Output of a DFT surrogate for possibly hypothetical materials (not calculations)

- (Nb₂O₅)₀.₄₂₉(SiO₂)₀.₅₇₁ glass: ML-r2SCAN+rVV10 (remark: a learned potential made the glass) modulus of elasticity in tension 59 GPa
- orthorhombic Mg₂GeSe₂S (space group Cmc2₁, no. 36), substitutional aluminum impurity at the magnesium site, in the growth that favours it most: ML-r2SCAN with HSE06 band edges (remark: further charges may be stable) defect formation energy at mid-gap 0.50 eV
- orthorhombic Be₁₂ZnHg₂S₁₅ (space group Cmcm, no. 63): ML-r2SCAN+rVV10 enthalpy of formation -1.03 eV atom⁻¹
- BaSr2Be9O12 (space group Ama2): ML-r2SCAN effective hole mass 2.79 mₑ